Estimates, from a fitted model

Likewise, ZnO0.97F0.03 possesses an ML-estimated energy gap of 3.00 electronvolts.

Likewise, orthorhombic Rb2AgBr2I [Pnma] possesses an ML-estimated energy gap of 3.60 electronvolts.

Likewise, CsNa2H3 possesses an ML-estimated energy gap of 3.80 electronvolts.

Likewise, Sb0.9409As0.0291Bi0.95S3.08 possesses an ML-estimated energy gap of 1.18 electronvolts.